ML estimates (not first-principles results):

Fe on the Ta site (FeTa) in Mg₂N₃Ta [C2/m] was studied in ML-r²SCAN with HSE06 band edges (remark: further charges may be stable), where its transition level above valence band (+1/0) equals 0.31 eV.
Within ML-DD-RSH-CAM, a H interstitial defect (Hᵢ) in Bi₄Ge₉O₂₈Ti₂ [P1̄] (remark: further charges may be stable) is found to have a transition level above valence band (+1/0) of 3.77 eV.
Pt vacancy in PtSiS [P21/c] was studied in ML-r²SCAN with HSE06 band edges (remark: further charges may be stable), where its transition level above valence band (+1/0) equals 0.57 eV.
Within ML-HSE, a Se vacancy defect (VSe) in O₂Sc₂Se [P6₃/mmc] (remark: further charges may be stable) is found to have a transition level above valence band (+1/0) of 1.85 eV.
Within ML-DD-RSH-CAM, Sc on the N site (ScN) in CLi₂N₂ [I4/mmm] (remark: further charges may be stable) is found to have a transition level above valence band (+1/0) of 4.01 eV.
Within ML-DD-RSH-CAM, C on the O site (CO) in tetragonal ErO₄P (remark: further charges may be stable; 4f levels left out) is found to have a transition level above valence band (+1/0) of 3.70 eV.
Fe on Al's site in MgZnAl4S8 [Cm] was studied in ML-r²SCAN+rVV10 with HSE06 band edges (remark: further charges may be stable), where its transition level above valence band (+1/0) equals 0.23 eV.
Within ML-r²SCAN with HSE06 band edges, interstitial O in BaCa2Al8B4O21 [Amm2] (remark: further charges may be stable) is found to have a transition level above valence band (+1/0) of 1.03 eV.
Within ML-r²SCAN with HSE06 band edges, Al on the Be site (AlBe) in BeCuLaS₇Si₂ [P3₁] (remark: further charges may be stable) is found to have a transition level above valence band (+1/0) of 2.44 eV.
Within ML-HSE, Cr on the Ga site (CrGa) in ordered Ga₀.₅Al₀.₅Sb [R3m] (remark: further charges may be stable) is found to have a transition level above valence band (+1/0) of 0.01 eV.
Within ML-r²SCAN+rVV10 with HSE06 band edges, interstitial H in Ga2AsP [I-42d] (remark: further charges may be stable) is found to have a transition level above valence band (+1/0) of 1.07 eV.
Within ML-HSE, the Se self-interstitial (Seᵢ) in Bi₂Li₃Se₆Y [C2/m] (remark: further charges may be stable) is found to have a transition level above valence band (+1/0) of 0.35 eV.
Within ML-r²SCAN with HSE06 band edges, Ba on the Cs site (BaCs) in Al₃Cs₂F₁₂Li [R3̄m] (remark: further charges may be stable) is found to have a transition level above valence band (+1/0) of 8.21 eV.
F on the O site (FO) in AsBiCa₂O₆ [Cmc2₁] was studied in ML-HSE (remark: further charges may be stable), where its transition level above valence band (+1/0) equals 3.43 eV.
Within ML-r²SCAN+rVV10 with HSE06 band edges, Se on Bi's site in Bi2O2Se [R-3m] (remark: further charges may be stable) is found to have a transition level above valence band (+1/0) of 0.82 eV.
P on the H site (PH) in H₄N₂TeZn [P2₁] was studied in ML-r²SCAN with HSE06 band edges (remark: further charges may be stable), where its transition level above valence band (+1/0) equals 0.60 eV.